Approximate values: calculated results with some random noise added.

The approximate hybrid DFT (HSE06) complex binding energy (E_F at midgap, positive means attraction) for the complex formed by a substitutional indium impurity at the gallium site and a vacancy on the nitrogen sublattice in wurtzite GaN (P63mc) is 0.67 eV.
The entry for Nb on Hf's site next to interstitial H in monoclinic HfO2 (P21/c) records the approximate hybrid DFT (HSE06) complex binding energy ((Nb_Hf-H_i)^2- formed from Nb_Hf^1- + H_i^1-, positive means attraction) as about 0.03 eV.
For the complex binding energy ((Zr_Al-H_i)^1- formed from Zr_Al^0 + H_i^1-, positive means attraction) of the complex formed by a substitutional zirconium impurity at the aluminum site and hydrogen at an interstitial site in alpha-Al2O3, approximate DFT (r2SCAN) yields 1.13 eV.
The entry for the complex formed by a substitutional nitrogen impurity at the oxygen site and a vacancy on the gallium sublattice in indium gallium zinc oxide InGaZnO4 (P2/m, ordered arrangement of the alloy atoms) (remark: v_Ga can rearrange into a lower defect) records the approximate hybrid DFT (HSE06) complex binding energy (E_F at the CBM, positive means attraction) as about -1.61 eV.
Property: complex binding energy ((In_Ge-V_Ge)^1- formed from In_Ge^1- + V_Ge^0, positive means attraction); system: In on Ge's site next to a vacancy of Ge in diamond-cubic Ge (Fd-3m); approximate DFT (r2SCAN) value: 1.44 eV.
The value we adopt for the approximate PBE0 complex binding energy ((Mg_Zn-V_Zn)^2- formed from Mg_Zn^0 + V_Zn^2-, positive means attraction) of the complex formed by a substitutional magnesium impurity at the zinc site and a vacancy on the zinc sublattice in wurtzite ZnO (P63mc) is about -0.02 eV.
For the complex formed by a substitutional indium impurity at the gallium site and a vacancy on the gallium sublattice in alpha-GaN (remark: In_Ga–v_Ga can rearrange into a lower defect), the approximate DFT (r2SCAN) complex binding energy ((In_Ga-V_Ga)^3- formed from In_Ga^0 + V_Ga^3-, positive means attraction) is 0.2 eV.
Based on approximate hybrid DFT (HSE06), the complex binding energy ((Al_Ga-Li_i)^1+ formed from Al_Ga^0 + Li_i^1+, positive means attraction) for the complex formed by a substitutional aluminum impurity at the gallium site and lithium at an interstitial site in wurtzite GaN is estimated at about -0.26 eV.
Using approximate PBE0, we find that the complex binding energy ((N_O-Ti_Mg)^0 formed from N_O^1- + Ti_Mg^1+, positive means attraction) for the complex formed by a substitutional nitrogen impurity at the oxygen site and a substitutional titanium impurity at the magnesium site in periclase (MgO) is about 1.40 eV.
